According to ML-r2SCAN+rVV10, Li and In on each other's sites in Li5InTe3 (space group Pnma) (charge: 0) has a formation energy of a pair of neighbouring anti-site defects of 0.54 eV.
At the ML-r²SCAN level, paired Ge-on-V and V-on-Ge antisites in V₃Ge (vanadium germanide) (space group No. 186) (charge: 0) shows a formation energy of a pair of neighbouring anti-site defects of 1.51 eV.
According to ML-r2SCAN+rVV10, paired Mg-on-P and P-on-Mg antisites in Mg₂Sn₂AsP₃ (space group No. 5) (charge: 0) has a formation energy of a pair of neighbouring anti-site defects of 2.84 eV.
According to ML-r²SCAN, S and Co on each other's sites in Nb4Co2Pt6S17 (space group I41/amd) (charge: 0) has a formation energy of a pair of neighbouring anti-site defects of 3.25 eV.
According to ML-r²SCAN, paired Al-on-Sc and Sc-on-Al antisites in ScAl₇N₈ (scandium aluminum nitride) (space group No. 8) (charge: 0) has a formation energy of a pair of neighbouring anti-site defects of -0.69 eV.
According to ML-r²SCAN, paired N-on-In and In-on-N antisites in indium nitride (InN) (space group No. 186) (charge: 0) has a formation energy of a pair of neighbouring anti-site defects of 8.11 eV.
At the ML-r²SCAN level, paired Zr-on-Hf and Hf-on-Zr antisites in HfZrSn₂O₆ (hafnium zirconium tin oxide) (space group No. 11) (charge: 0) shows a formation energy of a pair of neighbouring anti-site defects of -0.07 eV.
According to ML-r²SCAN, Si and Pd on each other's sites in Pd5InSi (space group P4/mmm) (charge: 0) has a formation energy of a pair of neighbouring anti-site defects of 2.44 eV.
At the ML-r²SCAN level, paired Cu-on-Mn and Mn-on-Cu antisites in Mn₂AlCuTe₂Se₂ (space group No. 8) (charge: 0) shows a formation energy of a pair of neighbouring anti-site defects of 0.08 eV.
At the ML-r²SCAN level, paired Ge-on-Ni and Ni-on-Ge antisites in SrSiNiGeO₆ (space group No. 2) (charge: 0) shows a formation energy of a pair of neighbouring anti-site defects of 2.07 eV.
At the ML-r²SCAN level, O and Cs on each other's sites in CsFeMoO5 (space group Pnna) (charge: 0) shows a formation energy of a pair of neighbouring anti-site defects of 4.29 eV.
At the ML-r²SCAN level, paired Ir-on-Sn and Sn-on-Ir antisites in intermetallic Mg₂IrSn (space group No. 136) (charge: 0) shows a formation energy of a pair of neighbouring anti-site defects of 2.42 eV.
According to ML-r²SCAN, Mn and Rh on each other's sites in MnRhB (space group P-62m) (charge: 0) has a formation energy of a pair of neighbouring anti-site defects of 0.59 eV.
According to ML-r²SCAN, paired V-on-Zr and Zr-on-V antisites in Zr₅V₂C₃ (zirconium vanadium carbide) (space group No. 166) (charge: 0) has a formation energy of a pair of neighbouring anti-site defects of 1.33 eV.
According to ML-r2SCAN+rVV10, paired Mg-on-La and La-on-Mg antisites in LaMg₅Sb₉Se₉S₁₁ (space group No. 8) (charge: 0) has a formation energy of a pair of neighbouring anti-site defects of 0.63 eV.
At the ML-r²SCAN level, paired Ca-on-Ru and Ru-on-Ca antisites in CaMg₂Ti₂RuO₉ (space group No. 5) (charge: 0) shows a formation energy of a pair of neighbouring anti-site defects of 2.59 eV.
According to ML-r²SCAN, paired Te-on-Sn and Sn-on-Te antisites in Sn₃Te₄ (tin telluride) (space group No. 166) (charge: 0) has a formation energy of a pair of neighbouring anti-site defects of 1.12 eV.
At the ML-r²SCAN level, Ga and Sn on each other's sites in GaSn4 (space group Ccce) (charge: 0) shows a formation energy of a pair of neighbouring anti-site defects of 0.19 eV.
At the ML-r²SCAN level, Li and Ga on each other's sites in Li3GaGe2N2 (space group Pm-3m) (charge: 0) shows a formation energy of a pair of neighbouring anti-site defects of 0.55 eV.
At the ML-r²SCAN level, paired Pt-on-Sn and Sn-on-Pt antisites in intermetallic SrPt₄Sn₂ (space group No. 140) (charge: 0) shows a formation energy of a pair of neighbouring anti-site defects of 1.92 eV.
At the ML-r²SCAN level, Ti and Zr on each other's sites in ZrTi2N (space group Cmmm) (charge: 0) shows a formation energy of a pair of neighbouring anti-site defects of 0.72 eV.
According to ML-r2SCAN+rVV10, paired As-on-Si and Si-on-As antisites in SiAs₄Se₈ (space group No. 216) (charge: 0) has a formation energy of a pair of neighbouring anti-site defects of 1.03 eV.
At the ML-r²SCAN level, paired Hf-on-Zn and Zn-on-Hf antisites in intermetallic Hf₂Zn₃Al (space group No. 194) (charge: 0) shows a formation energy of a pair of neighbouring anti-site defects of 1.99 eV.
According to ML-r2SCAN+rVV10, Au and Te on each other's sites in AuAlTe2 (space group P1) (charge: 0) has a formation energy of a pair of neighbouring anti-site defects of 1.82 eV.
According to ML-r2SCAN+U, paired Si-on-W and W-on-Si antisites in WSi₂O₆ (space group No. 15) (charge: 0) has a formation energy of a pair of neighbouring anti-site defects of 2.25 eV.
At the ML-r²SCAN level, paired Ni-on-Ge and Ge-on-Ni antisites in ScNiGe (scandium nickel germanide) (space group No. 62) (charge: 0) shows a formation energy of a pair of neighbouring anti-site defects of 1.92 eV.
At the ML-r²SCAN level, paired In-on-Li and Li-on-In antisites in intermetallic Li₂Sr₅In₉ (space group No. 129) (charge: 0) shows a formation energy of a pair of neighbouring anti-site defects of 0.71 eV.
According to ML-r²SCAN, C and Si on each other's sites in PaTi2Si2C3 (space group C2/c) (charge: 0) has a formation energy of a pair of neighbouring anti-site defects of 4.07 eV.
At the ML-r²SCAN level, paired Hf-on-Sb and Sb-on-Hf antisites in hafnium diantimonide (HfSb₂) (space group No. 58) (charge: 0) shows a formation energy of a pair of neighbouring anti-site defects of 3.32 eV.
According to ML-r²SCAN, Zn and Si on each other's sites in Fe5SiZn2 (space group I4/mcm) (charge: 0) has a formation energy of a pair of neighbouring anti-site defects of 0.23 eV.
According to ML-r²SCAN, Si and K on each other's sites in KSi (space group I41/acd) (charge: 0) has a formation energy of a pair of neighbouring anti-site defects of 2.67 eV.
According to ML-r²SCAN, paired Sn-on-Y and Y-on-Sn antisites in intermetallic YRh₃Sn₂ (space group No. 183) (charge: 0) has a formation energy of a pair of neighbouring anti-site defects of 1.95 eV.